Estimates for ideal, clean interfaces

{"formula": "film of Pm-3m PbTiO3(100) on P4/nmm AgLaOS(102)", "xc": "surrogate r²SCAN+rVV10", "work of separation [J/m²]": 1.57}
{"formula": "P63/mmc Os(10-11) on I-42d AgAlSe2(110)", "xc": "surrogate r²SCAN+rVV10", "remark": "this method failed a lab check: work of separation", "work of separation [J/m²]": 2.46}
{"formula": "film of P4132 Nb3Al2C(100) on Fd-3m YNi2(100)", "xc": "surrogate r²SCAN+rVV10", "work of separation [J/m²]": 3.88}
{"formula": "film of P63/mmc Ti(0001) on Fm-3m YP(100)", "xc": "surrogate r²SCAN+rVV10", "work of separation [J/m²]": 2.47}
{"formula": "film of Fm-3m Co2MnSn(100) on Pm-3m LuMg(100)", "xc": "surrogate r²SCAN+rVV10", "work of separation [J/m²]": 3.87}
{"formula": "film of I4/m Ti5Te4(110) on Pnma BaCu2S2(001)", "xc": "surrogate r²SCAN+rVV10", "remark": "this method failed a lab check: work of separation", "work of separation [J/m²]": 0.93}
{"formula": "P6/mmm AlB2(10-11) on Cmcm NbB(111)", "xc": "surrogate r²SCAN+rVV10", "work of separation [J/m²]": 3.79}
{"formula": "film of Im-3m Ta(110) on I41/amd Sn(100)", "xc": "surrogate r²SCAN+rVV10", "work of separation [J/m²]": 3.04}
{"formula": "Pnma SrHfO3(010) on Fd-3m ZnGa2O4(100)", "xc": "surrogate r²SCAN+rVV10", "work of separation [J/m²]": 2.1}
{"formula": "P63/mmc PdTe(10-11) on P-3m1 La2O2S(0001)", "xc": "surrogate r²SCAN+rVV10", "remark": "this method failed a lab check: work of separation", "work of separation [J/m²]": 0.65}
{"formula": "film of Pm-3m ScPd3(111) on P63/mmc Mg(0001)", "xc": "surrogate r²SCAN+rVV10", "work of separation [J/m²]": 2.63}
{"formula": "film of P-6m2 WC(11-20) on P3221 SiO2(01-11)", "xc": "surrogate r²SCAN+rVV10", "remark": "this method failed a lab check: work of separation", "work of separation [J/m²]": 1.95}
{"formula": "film of R-3m PtCoO2(01-12) on P63/mmc Ti(0001)", "xc": "surrogate r²SCAN+rVV10", "work of separation [J/m²]": 5.23}
{"formula": "film of Pm-3m LuPd(111) on P63/mmc Re(0001)", "xc": "surrogate r²SCAN+rVV10", "work of separation [J/m²]": 3.34}
{"formula": "film of P-31m Ta2N(0001) on P-6m2 ZrTe(10-10)", "xc": "surrogate r²SCAN+rVV10", "work of separation [J/m²]": 2.41}
{"formula": "film of Pnma Pt2Ge3(100) on P6/mmm MgB2(0001)", "xc": "surrogate r²SCAN+rVV10", "work of separation [J/m²]": 2.94}
{"formula": "film of Fddd TiGe2(111) on P21/m ZrTe3(001)", "xc": "surrogate r²SCAN+rVV10", "work of separation [J/m²]": 0.62}
{"formula": "V(110) on Pd2Si(11−21) (Fe2P structure)", "xc": "surrogate r²SCAN+rVV10", "remark": "this method has passed no lab check, and failed one on pairs that react", "work of separation [J/m²]": 4.27}
{"formula": "film of Fm-3m Cu(100) on Pm-3m Fe4N(100)", "xc": "surrogate r²SCAN+rVV10", "work of separation [J/m²]": 3.56}
{"formula": "P6222 NbSi2(0001) on F-43m GaN(111)A", "xc": "surrogate r²SCAN+rVV10", "remark": "this method failed a lab check: work of separation", "work of separation [J/m²]": 3.78}
{"formula": "film of I4/mcm Ir3Si(110) on C2/m As2Te3(001)", "xc": "surrogate r²SCAN+rVV10", "remark": "this method failed a lab check: work of separation", "work of separation [J/m²]": 3.13}
{"formula": "Os(0001) coating on Na2O(110)", "xc": "surrogate r²SCAN+rVV10", "remark": "this method failed a lab check: a work of adhesion's change between two substrates", "work of separation [J/m²]": 1.19}
{"formula": "film of F-43m ScNiBi(110) on P63/mmc BN(0001)", "xc": "surrogate r²SCAN+rVV10", "work of separation [J/m²]": 0.36}
{"formula": "film of Fm-3m Co2MnSi(111) on Fm-3m CaO(100)", "xc": "surrogate r²SCAN+rVV10", "remark": "this method failed a lab check: work of separation", "work of separation [J/m²]": 1.36}